ML estimates for known or invented materials (not simulated directly):

Compound & Functional & Interfacial energy σ [J/m2] \\
\hline
Ta2Si/GaAs(100) stack & ML-r2SCAN & 1.3 \\
PdGe/InGaP2(001) stack & ML-r2SCAN & 0.8 \\
ScCo/H-terminated diamond(100) stack & ML-r2SCAN & 1.9 \\
AuCu3/InP(110) stack & ML-r2SCAN & 0.8 \\
Pt2Sn3/Ga2AsSb(001) stack & ML-r2SCAN & 0.6 \\
CuAl2/β-Ga2O3(100) stack & ML-r2SCAN & -3.1 \\
Ta3Sn/InAs(110) stack & ML-r2SCAN & 0.7 \\
LaSi on InAs(110) & ML-r2SCAN & -0.8 \\
VPt/AlGaAs2(110) stack & ML-r2SCAN & 0.8 \\
Ti3Cu4/ZnO(0001) stack & ML-r2SCAN & -3.0 \\
Zr2Ga/AlP(001) stack & ML-r2SCAN & 0.0 \\
VNi2Ga/c-BN(110) stack & ML-r2SCAN & 3.6 \\
Zr3In/AlN(10-10) stack & ML-r2SCAN & 1.3 \\
Ho/AlN(10-10) stack & ML-r2SCAN & 0.4 \\
Nb5Te4/CdZnTe2(110) stack & ML-r2SCAN & 0.5 \\
Hf2Cu on O-terminated diamond(111) & ML-r2SCAN & -6.6 \\